Predictions of a model fitted to DFT for real and hypothetical materials (not first-principles results):

Within ML-r2SCAN with hybrid band edges, a-Tm0.8Nb0.2O1.7/Ge (remark: a learned potential made the glass; this method failed a lab check; 4f levels left out) is found to have an electron barrier height of 2.29 eV.
an amorphous SiO2/HfO2 stack with an oxide layer whose cations are 50% lutetium and 50% boron was studied in ML-r²SCAN (remark: a learned potential made the glass; this method failed a lab check; the HfO2 is largely crystalline), where its ΔVt equals -0.185 V.
A (114)-oriented surface of Zn2Si2B2Ir6Au in P4/mmm, tetragonal was studied in ML-r²SCAN, where its WF equals 5.11 eV.
Within an ML model of a dielectric-dependent hybrid + SOC, K0.5Ag0.5NbO3/BaTiO3 on Ba0.5Ca0.5Hf0.25Sn0.75O3(001) (remark: this method failed a lab check) is found to have a conduction band offset ΔEc (positive if lower in K0.5Ag0.5NbO3) of 0.35 eV.